Estimates, from a fitted model

# ML-estimated melting point [K]; ML-estimated bulk modulus K [gigapascals]; ML-estimated highest phonon frequency [cm⁻¹]; ML-estimated nanoindentation hardness [HV]; ML-estimated total thermal conductivity [W/(m K)]
CoCu5 1200 147 270 298 98
MgB 1500 94 760 773 93
LaZn0.56Cd0.14Sb2 (#129) 1400 64 180 286 8.8
RbTbTe2 1600 29.3 150 129 1.52
Br2O3 380 16.6 770 147 2.10
In2SnS3I 970 26.8 320 135 0.62
KInPdS4 960 26.2 400 180 1.70
CsCeHg2 830 22.1 110 94 7.3